Estimated by a model fitted to DFT

[ML-predicted r2SCAN+rVV10] tetragonal TiAlN2(110) [rock salt (100)] on top of L21 Co2FeAl(111): work of separation = 2.7 J/m²
[ML-predicted r2SCAN+rVV10] fcc Pd(110) on top of cubic RuSi(100) (remark: this method failed a lab check: work of separation): work of separation = 3.7 J/m²
[ML-predicted r2SCAN+rVV10] Fm-3m Li2Te(111) on P-3m1 BaMg2As2(0001): work of separation = 1.1 J/m²
[ML-predicted r2SCAN+rVV10] fluorite-type NiSi2(110) on top of α-W(110): work of separation = 4.5 J/m²
[ML-predicted r2SCAN+rVV10] hexagonal Zr(10-11) on top of cubic TiC(100): work of separation = 3.7 J/m²
[ML-predicted r2SCAN+rVV10] cubic NbN(100) on top of monoclinic Nb2Se(001): work of separation = 1.3 J/m²
[ML-predicted r2SCAN+rVV10] Fm-3m Pt(100) on Pm-3m TaIr3(110): work of separation = 6.1 J/m²
[ML-predicted r2SCAN+rVV10] fcc Cu(110) on top of trigonal GaPO4(10-10) (remark: this method failed a lab check: work of separation): work of separation = 0.7 J/m²
[ML-predicted r2SCAN+rVV10] rhombohedral Bi(0001) on top of cubic K2O(111) (remark: this method failed a lab check: work of separation): work of separation = 0.4 J/m²
[ML-predicted r2SCAN+rVV10] tetragonal Zn3P2(001) on top of cubic SrO(100): work of separation = 0.8 J/m²
[ML-predicted r2SCAN+rVV10] tetragonal AlInAs2(100) [zincblende (110)] on top of tetragonal InGaP2(100) [zincblende (110)]: work of separation = 1.9 J/m²
[ML-predicted r2SCAN+rVV10] cubic LaMg2(111) on top of orthorhombic W2C(010): work of separation = 3.7 J/m²
[ML-predicted r2SCAN+rVV10] α-Th(111) on top of cubic ScPd3(111): work of separation = 3.2 J/m²
[ML-predicted r2SCAN+rVV10] rhombohedral TlBiS2(10-14) on top of SiC(110) (F-43m): work of separation = 1.9 J/m²
[ML-predicted r2SCAN+rVV10] P4/mbm V3B2(100) on Fm-3m Co2MnGa(110): work of separation = 4.9 J/m²
[ML-predicted r2SCAN+rVV10] Ti(0001) on a W5Si3-type Mo5Si3(101) substrate (remark: this method has passed no lab check, and failed one on pairs that react): work of separation = 4.9 J/m²
[ML-predicted r2SCAN+rVV10] B2 YAg(110) on top of orthorhombic Pd7Se4(010): work of separation = 3.6 J/m²
[ML-predicted r2SCAN+rVV10] Bi(0001) on ZrO2(110) (polar orthorhombic hafnia structure) (remark: this method failed a lab check: a work of adhesion's change between two substrates): work of separation = 0.5 J/m²
[ML-predicted r2SCAN+rVV10] Al(111) on a delafossite-type PdCoO2(01−12) substrate (remark: this method has passed no lab check, and failed one on pairs that react): work of separation = 2.6 J/m²
[ML-predicted r2SCAN+rVV10] tetragonal Mo5Si3(101) on top of rhombohedral RbHoO2(0001) (remark: this method failed a lab check: work of separation): work of separation = 0.5 J/m²
[ML-predicted r2SCAN+rVV10] fcc Co(100) on top of L21 Co2FeAl(111): work of separation = 4.5 J/m²
[ML-predicted r2SCAN+rVV10] Pm-3n V3Si(110) on Fm-3m K2Te(110) (remark: this method failed a lab check: work of separation): work of separation = 0.9 J/m²
[ML-predicted r2SCAN+rVV10] Fd-3m LaNi2(111) on R-3m Al4C3(0001) (remark: this method failed a lab check: work of separation): work of separation = 1.7 J/m²
[ML-predicted r2SCAN+rVV10] Pm-3m TiTc(100) on P-3m1 PtTe2(0001): work of separation = 2.2 J/m²
[ML-predicted r2SCAN+rVV10] hexagonal WB2(0001) on top of cubic LaMg(110): work of separation = 3.1 J/m²
[ML-predicted r2SCAN+rVV10] P63/mmc NbSe2(0001) on Pnma Ni2Si(100): work of separation = 1.7 J/m²
[ML-predicted r2SCAN+rVV10] Hf(0001) on Ta2O5(110) (B-type pentoxide structure) (remark: this method failed a lab check: a work of adhesion's change between two substrates): work of separation = 2.5 J/m²
[ML-predicted r2SCAN+rVV10] Pm-3m HfRu(110) on Fm-3m Rb2PtCl6(110) (remark: this method failed a lab check: work of separation): work of separation = 1.8 J/m²
[ML-predicted r2SCAN+rVV10] P-6m2 MoP(10-11) on P-3m1 Ag2BaS2(10-11) (remark: this method failed a lab check: work of separation): work of separation = 1.5 J/m²
[ML-predicted r2SCAN+rVV10] Fd-3m SrPd2(111) on P3221 SiO2(10-10) (remark: this method failed a lab check: work of separation): work of separation = 2.6 J/m²
[ML-predicted r2SCAN+rVV10] monoclinic HfS3(001) on top of cubic ZnSe(110): work of separation = 0.2 J/m²
[ML-predicted r2SCAN+rVV10] TiAl(101) on a β-NaFeO2-type LiGaO2(100) substrate (remark: this method failed a lab check: a work of adhesion's change between two substrates): work of separation = 2.4 J/m²